Machine-learning estimates, not calculations

fluorite CaF2, C_Ca-O_F pair / estimated HSE06 (remark: shallow levels aren't counted) / -3/-4 level below the conduction band minimum: 0.94 eV
β-Ga2O3, Li at an interstitial site next to one C atom in place of a host Ga atom / estimated HSE06 (remark: shallow levels aren't counted) / charge transition level (+2/0) below the conduction band minimum: 0.27 eV
diamond cubic Si, 1NN complex of the Si monovacancy with one Pd atom in place of a host Si atom / ML-predicted HSE06 (remark: shallow levels aren't counted) / -1/-2 level below the conduction band minimum: 0.32 eV
alpha-SnO (P4/nmm), Y_Sn substitutional defect and one W atom in place of a host Sn atom on neighbouring sites / ML-predicted HSE06 (remark: shallow levels aren't counted) / CBM-referenced depth of ε(+2/+1): 0.35 eV
4H-SiC, Bi_Si-N_Si pair / ML-predicted HSE06 (remark: shallow levels aren't counted) / +1/0 level below the conduction band minimum: 1.41 eV
rhombohedral LaAlO3 (R-3c), C on Al's site next to Si on La's site / ML-HSE06 (remark: shallow levels aren't counted) / E_C − ε(+3/+2): 4.77 eV
rutile GeO2, W on Ge's site next to interstitial Co / ML-HSE06 (remark: shallow levels aren't counted) / ε(+3/+2) measured down from the conduction band edge: 1.66 eV
2H-AlN, single Sn atom replacing Al and the Li_Al substitutional defect side by side / estimated HSE06 (remark: shallow levels aren't counted) / E_C − ε(+2/+1): 5.6 eV
β-Si3N4, nearest-neighbor pair of a Cr interstitial and a vacant N site / ML-HSE06 (remark: shallow levels aren't counted) / +2/+1 thermodynamic level below the CBM: 4.66 eV
cubic Sc2O3, nearest-neighbour configuration of Zr at a site normally held by Sc and P substituting for Sc / surrogate HSE06 (remark: shallow levels aren't counted) / +3/+1 level below the conduction band minimum: 2.07 eV
tungstenite (WS2) (P63/mmc), vacancy of W next to interstitial Mn / surrogate HSE06 (remark: shallow levels aren't counted) / charge transition level (-1/-2) below the conduction band minimum: 0.02 eV
3C-GaP, Zr on the Ga site next to a H_i interstitial / ML-estimated HSE06 (remark: shallow levels aren't counted) / +2/0 transition level relative to the CBM (downward): 1.58 eV
alpha-quartz SiO2, one As atom in place of a host O atom immediately neighbouring an interstitial K atom / ML-predicted HSE06 (remark: shallow levels aren't counted) / 0/-2 transition level relative to the CBM (downward): 0.62 eV
InGaZnO4 (P2/m), manganese at a zinc site paired with a vacancy on the indium site, an ordered alloy / estimated HSE06 (remark: shallow levels aren't counted) / E_C − ε(-1/-2): 1.48 eV
rutile TiO2 (P42/mnm), Fe_Ti substitutional defect next to N occupying one O site / estimated HSE06 (remark: shallow levels aren't counted) / transition level below conduction band (+4/+3): 1.91 eV
cubic In2O3, complex of substitutional Cu on the In sublattice and a Cu interstitial / ML-estimated HSE06 (remark: shallow levels aren't counted) / ε(+1/0) measured down from the conduction band edge: 0.98 eV
polar orthorhombic HfO2, complex of a vacancy left by a missing Hf atom and one Cu atom in place of a host Hf atom at nearest-neighbour separation / ML-predicted HSE06 (remark: shallow levels aren't counted) / charge transition level (-5/-6) below the conduction band minimum: 3.4 eV
α-Al2O3, germanium replacing an aluminum atom next to interstitial chromium / surrogate HSE06 (remark: shallow levels aren't counted) / charge transition level (+4/+3) below the conduction band minimum: 6.99 eV
rutile SnO2, single Sn vacancy adjacent to one I atom in place of a host O atom / ML-HSE06 (remark: shallow levels aren't counted) / transition level below conduction band (+3/+2): 2.05 eV
wurtzite ZnO, interstitial Li with one Mo atom in place of a host Zn atom as its nearest neighbour / ML-estimated HSE06 (remark: shallow levels aren't counted) / energy of the +3/+2 transition below the conduction band bottom: 1.19 eV
hafnon, HfSiO4, Ta on Hf's site next to Ti on Hf's site / surrogate HSE06 (remark: shallow levels aren't counted) / distance of the 0/-1 level below the conduction band: 2.13 eV
HfZrO4 (Pc), one F atom in place of a host O atom with substitutional As on the Zr site as its nearest neighbour, an ordered alloy / ML-predicted HSE06 (remark: shallow levels aren't counted) / charge transition level (-2/-4) below the conduction band minimum: 0.4 eV
hexagonal La2O3, C on La's site next to Y on La's site / surrogate HSE06 (remark: shallow levels aren't counted) / +3/+2 transition level relative to the CBM (downward): 4.8 eV
wurtzite BeO (P63mc), Mg replacing a Be atom beside C replacing a Be atom / ML-predicted HSE06 (remark: shallow levels aren't counted) / transition level below conduction band (0/-2): 2.34 eV